Output of a DFT surrogate for real and hypothetical materials (not first-principles results).

Compound & Space group & Method & Remark & Result \\
\hline
a-Zr₀.₂₁Se₀.₇₉ & - & ML-r2SCAN+rVV10 & a learned potential made the glass & average coordination number 3.3 \\
cubic KCl(100)/cubic CaO(100) junction & - & ML-r2SCAN+rVV10 & - & interface dipole -0.16 eV \\
tetragonal SnSc₄Sb₂Se & I4/mmm & ML-r2SCAN+rVV10 & - & interband part of Im ε(ω) at a photon energy of 0.75 eV 16.5 \\
orthorhombic Pt₅Sr & Cmmm & ML-DFT-r2SCAN & - & interband part of Im ε(ω) at a photon energy of 5 eV 5.40 \\
tetragonal GaCuSiTe₄ & I4̄ & ML-r2SCAN shifted to the HSE06 gap & - & nc(589 nm) 3.84 \\
orthorhombic Sn₂La₃Ge₂ & Immm & ML-DFT-r2SCAN & - & interband part of Im ε(ω) at a photon energy of 1.5 eV 19.0 \\
triclinic Pt₄Cd₄Br₂₁Cl₃ & P1 & ML-r2SCAN+rVV10 & - & effective hole mass along the crystallographic c axis 5.3 m₀ \\
tetragonal Zn₃Na₂S₄ & P4₂/ncm & ML-DD-r2SCANH with spin-orbit coupling & - & DD-r²SCANH Eg(min. direct) − Eg(fundamental) 0.000 eV \\